Rough figures, taken from calculations and perturbed at random.

The approximate r2SCAN result for the migration barrier (within the (0 0 1) plane) of W(i) migration in wurtzite beryllium oxide (P6_3mc, +2 charge state, unpaired electrons: 2) is about 1.9 eV.
The short answer is that the approximate HSE06 binding energy (positive if they attract) (Fermi level at mid-gap) for a Si atom occupying an Al lattice site neighboring a B atom occupying an Al lattice site in wurtzite aluminum nitride (P6_3mc) is about -0.43 eV.
For a system consisting of the AlAs/GaAs(001) heterojunction with an interfacial Cu interstitial (sheet concentration of 0.78×10¹⁴ atoms/cm²), the approximate r2SCAN segregation energy (from the interior of AlAs) is about 0.0 eV.
For Sb-doped a-Ti0.50(Si,Ge)0.50/Si0.5Ge0.5 contact sample 3 (dopant on Si site 1, layer 2, neighbors: 4 Si), we find the approximate r2SCAN (VASP, relaxed) segregation energy from the bulk to be -0.85 eV.
For B_Si at the a-Ti0.50Si0.50/Si contact (plane 3, site 1, 4 Si neighbours, sample 14), the shift of the electron barrier expected from approximate HSE06 + SOC is about 0.47 eV.
The approximate HSE06 value of the segregation energy (from the interior of Si) for the Ge/Si(111) heterojunction with Al on an interfacial Ge or Si site (sheet concentration of 1.95×10¹⁴ atoms/cm²) is about -0.62 eV.
Note on a Zn atom occupying a Ga lattice site neighboring an O atom occupying a N lattice site in wurtzite gallium nitride (P6_3mc): lowest energy found relative to the nearest pair (charge 0, 3.23 Å apart) with approximate r2SCAN is about 0.30 eV.
The solute-vacancy binding energy (positive if they attract) that approximate r2SCAN assigns to diffusion of the Ru(Ag)-V(Ag) complex in fcc silver (Fm-3m) is 0.0 eV.
The approximate PBE0 data give the transition level above valence band (+1/-1) for an O-site vacancy neighboring a Li atom occupying a Zn lattice site in wurtzite zinc oxide as about 2.46 eV.
The entry for an O atom occupying a F lattice site in CaF2 (calcium fluoride) (Fm-3m) (remark: the host may rearrange around O_F(+1)) records the approximate r2SCAN transition level above valence band (+1/0) as about 0.90 eV.
Within the approximate PBE0 approximation, the transition level above valence band (+2/+1) for a N-site vacancy neighboring a Mg atom occupying a B lattice site in cubic boron nitride takes the value 1.28 eV.
